# Learned estimates of DFT results (not simulated directly)

amorphous As18Sb20Te62 by ML-r²SCAN+rVV10 (remark: a learned potential made the glass) -> mass density (ρ) 5.70 g/cc